| formula | theory | valence offset (film less substrate) [eV] |
|---|---|---|
| cubic MnSe(100)/wurtz-stannite Cu2HgSiSe4(110) heterojunction | ML-r²SCAN+rVV10 with HSE06 band edges | 0.35 |
| zinc-blende AlSb(110)/perovskite KMgH3(100) heterojunction | ML-r²SCAN+rVV10 with HSE06 band edges | 1.49 |
| P4/nmm Ba2OTe(001) on Fd-3m La2Zr2O7(110), fit 2 | ML-r²SCAN+rVV10 with HSE06 band edges | 2.41 |
| cubic CaS(100)/hexagonal ZnO(11-20) heterojunction | ML-r²SCAN+rVV10 with HSE06 band edges | 0.80 |
| pyrite-type PtAs2(100)/rhombohedral CuAlO2(01-12) heterojunction | ML-r²SCAN+rVV10 with HSE06 band edges | 0.87 |
| Ruddlesden-Popper Ca3Ti2O7(110)/palmierite-type Ba3V2O8(01-12) heterojunction | ML-r²SCAN+rVV10 with HSE06 band edges | 0.58 |
| monoclinic Cu2SiS3(010)/tetragonal InGaAs2(100) [zincblende (110)] heterojunction | ML-r²SCAN+rVV10 with HSE06 band edges | -0.36 |
| I4/mmm CaO2(001) on Pnma BaCu2Se2(100) | ML-r²SCAN+rVV10 with HSE06 band edges | -2.16 |
| tetragonal AlInP2(100) [zincblende (110)]/monoclinic AlNbO4(001) heterojunction | ML-r²SCAN+rVV10 with HSE06 band edges | 3.40 |
| Fm-3m SrCl2(110) on Pmc21 AlGaN2(010) [wurtzite (10-10)] | ML-r²SCAN+rVV10 with HSE06 band edges | -1.72 |
| Fm-3m Rb2S(111) on Pbcn AlTaO4(010) | ML-r²SCAN+rVV10 with HSE06 band edges | 2.12 |
| rhombohedral KLaTe2(0001)/hexagonal CuScO2(10-10) heterojunction | ML-r²SCAN+rVV10 with HSE06 band edges | 2.76 |
| cubic Si(100)/rhombohedral MgPdF6(0001) heterojunction | ML-r²SCAN+rVV10 with HSE06 band edges | 3.14 |
| orthorhombic Sr3P4(100)/mullite-type Bi2Al4O9(010) heterojunction, fit 4 | ML-r²SCAN+rVV10 with HSE06 band edges | 2.57 |
| cubic KCl(100)/tetragonal BaMoO4(001) heterojunction | ML-r²SCAN+rVV10 with HSE06 band edges | 0.22 |
| rhombohedral GeTe(11-20)/spinel ZnAl2S4(110) heterojunction, fit 2 | ML-r²SCAN+rVV10 with HSE06 band edges | 2.28 |